Estimates, from a fitted model

Columns: ML-estimated volume per atom [Å³]; ML-estimated bulk modulus K [GPa]; ML-estimated thermal conductivity [W/(m K)]; ML-estimated formation enthalpy [eV/atom]; ML-estimated elastic modulus [gigapascals]
Ca3Co3As2Ir, 18.57, 82, 3.43, -0.64, 115
Mg₁₃OsO₆ [#226], 13.54, 97, 9.4, -1.71, 140
HfBr, 24.4, 44.0, 3.07, -1.18, 63
RbAgGeF6, 15.55, 37.1, 0.82, -2.47, 33.7
Tb2Al6Sn4Pt, 22.7, 78, 20.8, -0.56, 95
PtI₂S₂O₈F₂ [#14], 16.83, 19.9, 1.56, -1.07, 28.1
AuI₂Li₅S₃, 21.7, 27.1, 0.91, -1.11, 33.6
LiBaCrF₆, 13.51, 51, 1.80, -3.48, 63
KRhO₂, 12.77, 127, 7.6, -1.32, 162
KHgSBr, 30.1, 17.6, 0.60, -1.00, 21.8
CeSc, 29.2, 34.0, 10.6, -0.09, 46.0
Ba₂CaSeO₆ [#225], 13.94, 125, 3.08, -2.52, 176
Tm₂Ti₃O₉, 11.48, 188, 2.03, -3.59, 240
RbY₂AsS₇, 24.8, 32.7, 1.06, -1.37, 45.2
KH10C6N2, 9.88, 11.1, 2.39, -0.16, 13.9
Na2CuH4(SeO5)2, 10.94, 38.7, 2.03, -1.17, 53
SbCl2O2F4, 17.91, 12.0, 1.25, -1.28, 18.2
Sc₂GeAs₂Se₇, 24.6, 34.8, 1.16, -0.88, 48.4
Na₂Sr₂Mn₃P₄O₁₆, 12.30, 79, 1.70, -2.74, 98
LaAl₃H₁₂, 10.71, 32.8, 4.41, -0.18, 62
Ce₄Ag₆FeN₈, 14.82, 117, 2.86, -0.66, 124
Ca₀.₃Eu₀.₇Rh₂, 17.79, 134, 14.8, -0.50, 124
Sr₄Al₂S₄I₅ [#87], 32.5, 24.3, 0.70, -1.84, 30.9
SrSbSFe, 23.9, 53, 2.22, -1.09, 75
InV₃O₉, 15.79, 32.5, 2.95, -2.23, 52
Rb₅V₅FeCl₆O₁₃ [#129], 19.73, 27.6, 1.40, -2.21, 31.7
ZrCs2HF7, 18.12, 19.7, 0.80, -3.31, 25.7
Sr₇Ga₄Sb₉, 31.4, 40.0, 1.18, -0.82, 56
La₄MnSb₂S₁₀, 23.5, 57, 0.98, -1.67, 68
Cs₃Cu₂F₇, 18.88, 25.9, 1.04, -2.48, 32.7
LuIrSn, 20.1, 142, 11.2, -0.86, 143
C₄ClH₅, 10.55, 8.0, 2.83, -0.04, 10.7